Crystal; Space group; Functional; ε_s
rhombohedral Sr3Sc2O6; R-3c, #167; ML-r2SCAN; 19